Q: What does ML-r2SCAN+rVV10 with HSE06 band edges give for O substituting for As (O(As)) in magnesium tin arsenide MgSnAs2 in I-42d (remark: further charges may be stable)?
A: The E(0/−) - E_VBM is 0.7 eV.

Q: What does ML-r2SCAN with HSE06 band edges give for a Si-on-S antisite defect (Si(S)) in La3CoSi6Se6S11 in R3m (remark: further charges may be stable)?
A: The E(0/−) - E_VBM is 1.6 eV.

Task: estimate the ML-HSE06 result for P on Se's site in NaSe in C2/m (remark: further charges may be stable).
Answer: E(0/−) - E_VBM 1.4 eV

Task: estimate the ML-r2SCAN with HSE06 band edges result for Sn on Bi's site in SrBiO2Br in Cmcm (remark: further charges may be stable).
Answer: E(0/−) - E_VBM 2.0 eV

Task: estimate the ML-HSE06 result for a Zr vacancy defect (v(Zr)) in calcium zirconium oxide CaZr2O5 in Cmcm (remark: further charges may be stable).
Answer: E(0/−) - E_VBM 1.8 eV

Task: estimate the ML-r2SCAN with HSE06 band edges result for O vacancy in Y3ScO6 in Ia-3 (remark: further charges may be stable).
Answer: E(0/−) - E_VBM 5.1 eV

Task: estimate the ML-HSE06 result for a Se vacancy defect (v(Se)) in MgSe (magnesium selenide) in F-43m (remark: further charges may be stable).
Answer: E(0/−) - E_VBM 3.8 eV

Q: What does ML-HSE06 give for N substituting for O (N(O)) in barium zirconium oxide Ba2ZrO4 in I4/mmm (remark: further charges may be stable)?
A: The E(0/−) - E_VBM is 1.9 eV.

Task: estimate the ML-r2SCAN+rVV10 with HSE06 band edges result for C substituting for As (C(As)) in lithium magnesium zinc arsenide Li3Mg2ZnAs3 in P3m1 (remark: further charges may be stable).
Answer: E(0/−) - E_VBM 0.0 eV

Q: What does ML-r2SCAN with HSE06 band edges give for N on S's site in NaYS2 in R-3m (remark: further charges may be stable)?
A: The E(0/−) - E_VBM is 0.8 eV.

Q: What does ML-HSE06 give for Cd on N's site in SrC2O2N2 in R3c (remark: further charges may be stable)?
A: The E(0/−) - E_VBM is 3.9 eV.

Q: What does ML-r2SCAN+rVV10 with HSE06 band edges give for N substituting for Te (N(Te)) in CdTe (cadmium telluride) in F-43m (remark: further charges may be stable)?
A: The E(0/−) - E_VBM is 0.1 eV.

Task: estimate the ML-r2SCAN with HSE06 band edges result for Mg on Ga's site in Ba4HfGa4Ag2O13 in I-42m (remark: further charges may be stable).
Answer: E(0/−) - E_VBM 1.0 eV

Q: What does ML-DD-RSH-CAM give for C substituting for Na (C(Na)) in NaCa3SiS3 in P-42m (remark: further charges may be stable)?
A: The E(0/−) - E_VBM is 1.6 eV.

Task: estimate the ML-r2SCAN+rVV10 with HSE06 band edges result for Li substituting for Cd (Li(Cd)) in CdGeAsP in I212121 (remark: further charges may be stable).
Answer: E(0/−) - E_VBM 0.0 eV

Q: What does ML-r2SCAN with HSE06 band edges give for a Hf vacancy defect (v(Hf)) in potassium hafnium oxide K2Hf2O5 in Pnna (remark: further charges may be stable)?
A: The E(0/−) - E_VBM is 1.6 eV.

Q: What does ML-HSE06 give for C on P's site in Si3P4 in P-43m (remark: further charges may be stable)?
A: The E(0/−) - E_VBM is 0.4 eV.

Q: What does ML-HSE06 give for C substituting for O (C(O)) in LaOF (lanthanum oxyfluoride) in P4/nmm (remark: further charges may be stable)?
A: The E(0/−) - E_VBM is 3.4 eV.

Q: What does ML-DD-RSH-CAM give for a native P interstitial (P(i)) in KYP2Se6 in P212121 (remark: further charges may be stable)?
A: The E(0/−) - E_VBM is 1.7 eV.

Task: estimate the ML-HSE06 result for Mg substituting for Al (Mg(Al)) in aluminum molybdenum oxide Al2MoO6 in P42/mnm (remark: further charges may be stable).
Answer: E(0/−) - E_VBM 0.3 eV

Task: estimate the ML-r2SCAN+rVV10 with HSE06 band edges result for As vacancy in NaScAs2Te6 in P-31c (remark: further charges may be stable).
Answer: E(0/−) - E_VBM 0.7 eV

Task: estimate the ML-DD-RSH-CAM result for a F vacancy defect (v(F)) in AgB4O6F in C2 (remark: further charges may be stable).
Answer: E(0/−) - E_VBM 6.2 eV

Task: estimate the ML-HSE06 result for N substituting for O (N(O)) in BaGeSi3O9 in P-6c2 (remark: further charges may be stable).
Answer: E(0/−) - E_VBM 2.3 eV

Task: estimate the ML-DD-RSH-CAM result for Li substituting for Mg (Li(Mg)) in MgSnO3 (magnesium metastannate) in R3c (remark: further charges may be stable).
Answer: E(0/−) - E_VBM 2.3 eV

Task: estimate the ML-HSE06 result for Mg substituting for In (Mg(In)) in indium gallium arsenide InGa3As4 in P-43m (remark: further charges may be stable).
Answer: E(0/−) - E_VBM 0.0 eV

Task: estimate the ML-DD-RSH-CAM result for a Mg vacancy defect (v(Mg)) in strontium magnesium hafnium sulfide SrMgHf2S6 in C2/m (remark: further charges may be stable).
Answer: E(0/−) - E_VBM 1.0 eV

Q: What does ML-HSE06 give for a Cu vacancy defect (v(Cu)) in thulium copper sulfide TmCuS2 in Pnma (remark: further charges may be stable; 4f levels left out)?
A: The E(0/−) - E_VBM is 0.1 eV.

Task: estimate the ML-r2SCAN with HSE06 band edges result for F substituting for O (F(O)) in H2Si2O3 (hydrogen silsesquioxane) in R-3m (remark: further charges may be stable).
Answer: E(0/−) - E_VBM 5.3 eV

Task: estimate the ML-r2SCAN with HSE06 band edges result for C substituting for P (C(P)) in NaGe2P3 in Cc (remark: further charges may be stable).
Answer: E(0/−) - E_VBM 0.1 eV

Q: What does ML-HSE06 give for Ni substituting for Ta (Ni(Ta)) in silver tantalum sulfide Ag3TaS4 in P-43m (remark: further charges may be stable)?
A: The E(0/−) - E_VBM is 0.7 eV.

Task: estimate the ML-r²SCAN result for Sr substituting for Rb (Sr(Rb)) in rubidium barium hafnium nitride RbBaHf6N9 in C2 (remark: further charges may be stable).
Answer: E(0/−) - E_VBM 2.5 eV

Task: estimate the ML-HSE06 result for Li on Mg's site in MgV2O6 in C2/m (remark: further charges may be stable).
Answer: E(0/−) - E_VBM 0.8 eV